Machine-learning estimates, not calculations

Crystal	Symmetry	Case	Theory	Remark	Result
monoclinic HfO2	P21/c	nearest-neighbour pair of a single Mn interstitial and F substituting for O	ML-predicted HSE06	shallow levels aren't counted	transition level for +1/0 relative to the VBM 4.05 eV
4H-SiC	P63mc	Br_Si-P_Si pair	ML-estimated HSE06	-	charge-conserving binding energy for Br_Si(-1) + P_Si(+1) → Br_Si–P_Si(0) 0.79 eV